crystal  symmetry  system  functional  remark  transition level above valence band (+1/0) [eV]
Al2 O3  #33  manganese substitutional on aluminum  ML-DD-RSH-CAM  further charges may be stable  2.7
Ba3 Mg1 Nb2 O9  #164  hydrogen interstitial defect  ML-r2SCAN with HSE06 band edges  further charges may be stable  3.9
C4 O14 Sr1 Te1 Zn3  #15  zinc self-interstitial  ML-HSE06  further charges may be stable  3.0
As2 Mo1 O7  #14  bromine substitutional on oxygen  ML-HSE06  further charges may be stable  2.6